Values estimated by a neural network (not simulated directly)

Calculations on LaNi3 on GaSb(001) with ML-r2SCAN with HSE06 band edges (remark: this method failed a lab check) yield an electron barrier of 0.03 eV.
Calculations on trigonal discandium carbide (10-10) on top of tetragonal barium tungstate (001) with ML-r2SCAN+rVV10 with HSE06 band edges (remark: this method failed a lab check) yield an electron barrier of 0.80 eV.